Predictions of a model fitted to DFT for known or invented materials.

amorphous Si84Al16 oxide was studied in an ML model of a learned potential, where its ρ equals 2.24 g cm⁻³. non-crystalline Sb₃₀Te₇₀ (at.%) was studied in an ML model of a learned potential, where its ρ equals 6.09 g cm⁻³. Within an ML model of a learned potential, non-crystalline Ge₁₅Si₁₃Sb₅Se₆₇ is found to have a ρ of 3.72 g cm⁻³. Within an ML model of a learned potential, non-crystalline (SiO₂)₀.₄₆₆(SrO)₀.₃₉₈(Al₂O₃)₀.₁₃₆ is found to have a ρ of 3.27 g cm⁻³. amorphous Ge28Al5Se60S7 was studied in an ML model of a learned potential, where its ρ equals 3.79 g cm⁻³. non-crystalline (GeO₂)₀.₈₀₂(Al₂O₃)₀.₁₉₈ was studied in an ML model of a learned potential, where its ρ equals 3.21 g cm⁻³. non-crystalline Si₀.₅₉Sc₀.₃₅La₀.₀₆O₁.₂₄N₀.₃₇ was studied in an ML model of a learned potential, where its ρ equals 3.25 g cm⁻³. non-crystalline Ta₉Sb₂₂S₆₉ was studied in an ML model of a learned potential, where its ρ equals 3.79 g cm⁻³. non-crystalline Al₀.₆₉Si₀.₃₁O₁.₂₄₅N₀.₂₇₃ was studied in an ML model of a learned potential, where its ρ equals 2.82 g cm⁻³. amorphous Si25Te69Sb6 was studied in an ML model of a learned potential, where its ρ equals 4.64 g cm⁻³. non-crystalline In₂₈As₁₂Se₆₀ was studied in an ML model of a learned potential, where its ρ equals 4.96 g cm⁻³. Within an ML model of a learned potential, non-crystalline Ga₃₇Si₂₂Se₄₁ is found to have a ρ of 4.26 g cm⁻³. Within an ML model of a learned potential, non-crystalline As₃₈Te₂₁Se₂₃S₁₈ is found to have a ρ of 4.31 g cm⁻³. non-crystalline Ge₀.₅₉Al₀.₂₃Y₀.₁₈O₁.₁₉₇N₀.₃₉₉ was studied in an ML model of a learned potential, where its ρ equals 4.07 g cm⁻³. non-crystalline (SiO₂)₀.₉₈₅(Sc₂O₃)₀.₀₁₅ was studied in an ML model of a learned potential, where its ρ equals 2.21 g cm⁻³. non-crystalline (Al₂O₃)₀.₂₆₆(SiO₂)₀.₃₆₇(TiO₂)₀.₁₉(SrO)₀.₁₇₇ was studied in an ML model of a learned potential, where its ρ equals 3.01 g cm⁻³. Within an ML model of a learned potential, amorphous As52Ta48 oxynitride with 37% N is found to have a ρ of 5.87 g cm⁻³. Within an ML model of a learned potential, amorphous Si6Ge6Se64S24 is found to have a ρ of 3.37 g cm⁻³. melt-quenched amorphous Si24.4Ti6.1Al3.4O66.1 was studied in an ML model of a learned potential, where its ρ equals 2.36 g cm⁻³. non-crystalline Ga₃Ge₁₃Sb₈Te₇₆ was studied in an ML model of a learned potential, where its ρ equals 5.60 g cm⁻³. non-crystalline (Sc₂O₃)₀.₃₂₄(SiO₂)₀.₅₂₉(Al₂O₃)₀.₁₄₇ was studied in an ML model of a learned potential, where its ρ equals 3.02 g cm⁻³. non-crystalline Ge₁₈As₅Sb₁₂Se₆₅ was studied in an ML model of a learned potential, where its ρ equals 4.35 g cm⁻³. Within an ML model of a learned potential, amorphous Te24Sb16Ge4S56 is found to have a ρ of 4.00 g cm⁻³. Within an ML model of a learned potential, non-crystalline (Ga₂O₃)₀.₆₉(Ta₂O₅)₀.₁₆(Al₂O₃)₀.₁₅ is found to have a ρ of 4.78 g cm⁻³.